# Output of a DFT surrogate (not calculations)

[ML-r²SCAN+SOC] Ca₂RhO₃F in P6/m: VB spin-splitting coefficient α = 0.0000 eV Å
[ML-r²SCAN+SOC] BaSn₂As₂ in P4₂mc: VB spin-splitting coefficient α = 0.2566 eV Å
[ML-r²SCAN+SOC] Ba₉MoW₂N₁₂ in Pbca: VB spin-splitting coefficient α = 0.0000 eV Å
[ML-r²SCAN+SOC] KBaSb in P6₃/mmc: VB spin-splitting coefficient α = 0.0000 eV Å
[ML-r²SCAN+SOC] NaLi6(BO3)2F in Pnma: VB spin-splitting coefficient α = 0.0000 eV Å
[ML-r²SCAN+SOC] FrLi₃S₂ in P-3m1: VB spin-splitting coefficient α = 0.0000 eV Å
[ML-r²SCAN+SOC] Fr₃KW₂O₈ in P-3m1: VB spin-splitting coefficient α = 0.0000 eV Å
[ML-r²SCAN+SOC] Na₂Zn₂O₃ in P2₁/c: VB spin-splitting coefficient α = 0.0000 eV Å
[ML-r²SCAN+SOC] Rb₄CuAgP₂ in C2/m: VB spin-splitting coefficient α = 0.0000 eV Å
[ML-r²SCAN+SOC] Cs₂Na₃LuNiH₁₂ in Fm-3m: VB spin-splitting coefficient α = 0.0000 eV Å
[ML-r²SCAN+SOC] Ge₄H₄CuBr₂O₄Re in P2₁/c: VB spin-splitting coefficient α = 0.0000 eV Å
[ML-r²SCAN+SOC] Mg₂ZnSe₂S in Cc: VB spin-splitting coefficient α = 0.0834 eV Å
[ML-r²SCAN+SOC] Li₂BiAsSe₂S₂ in P-1: VB spin-splitting coefficient α = 0.0000 eV Å
[ML-r²SCAN+SOC] N14H10O10 in P-1: VB spin-splitting coefficient α = 0.0000 eV Å
[ML-r²SCAN+SOC] Sb₃O₃N in Pnma: VB spin-splitting coefficient α = 0.0000 eV Å
[ML-r²SCAN+SOC] Ta₂Cd₃H₂RuSe₈O₁₇ in C2/c: VB spin-splitting coefficient α = 0.0000 eV Å